La2SbO6 (P1, triclinic) / ML-DFT-HSE06 / predicted band gap: 2.23 eV
RaLaSiO2N2H (Pnma, orthorhombic) / ML-DFT-HSE06 / predicted band gap: 4.04 eV
Ra4V9Sb2Rh2O29 (Pm-3m, cubic) / ML-DFT-HSE06 / predicted band gap: 1.67 eV
NaGeNbO5 (P21/c, monoclinic) / ML-DFT-HSE06 / predicted band gap: 4.93 eV
Ge2Si2O7 (C2, monoclinic) / ML-DFT-HSE06 / predicted band gap: 5.62 eV
Cs2LiY(BH4)6 (Fm-3) / ML-DFT-HSE06 / predicted band gap: 6.56 eV
Ca4CrTi2SbO12 (P1, triclinic) / ML-DFT-HSE06 / predicted band gap: 3.29 eV
C8H5FBr2O6 (P-1) / ML-DFT-HSE06 / predicted band gap: 4.21 eV